Values estimated by a neural network (not first-principles results)

ML-hybrid DFT (HSE06) predicts that BaNa4Ag3Sb3 [Cc] has an estimated least direct gap of 0.77 eV. ML-r²SCAN+rVV10 predicts that Co2B7H28C21O14 [C2/c] has an estimated least direct gap of 1.33 eV. ML-DFT (r2SCAN) predicts that UGd6O12 [P-1] has an estimated least direct gap of 2.13 eV. ML-r²SCAN+U+rVV10 gives Cd2RuSnS6 [P1] an estimated least direct gap of 0.83 eV. ML-r²SCAN+rVV10 predicts that MgScInBr6 [P312] has an estimated least direct gap of 2.35 eV. ML-DFT (r2SCAN) gives La2OsO5(OH) [F-43m] an estimated least direct gap of 0.49 eV. ML-r²SCAN+U predicts that Ca2NiF6 [P1] has an estimated least direct gap of 5.05 eV. ML-r²SCAN+U gives NiPd5PtO7 [P-1] an estimated least direct gap of 0.46 eV. ML-hybrid DFT (HSE06) predicts that Ba2La4Al3Si2WO18 [P1] has an estimated least direct gap of 2.21 eV. ML-r²SCAN+U predicts that Tl2Se3O12 [C2/c] has an estimated least direct gap of 1.98 eV. ML-hybrid DFT (HSE06) predicts that AgInCr4Se8 [P2_12_12_1] has an estimated least direct gap of 1.07 eV. ML-r²SCAN+rVV10 predicts that Rb2Y2As2O [P6_3/mmc] has an estimated least direct gap of 1.38 eV.